Surrogate-model predictions for possibly hypothetical materials (not simulated directly):

With ML-DFT (r2SCAN), we obtain for orthorhombic SrAl7ZnSi2Ag30 (Cmc2_1, no. 36) a modulus of rigidity of 29.6 GPa.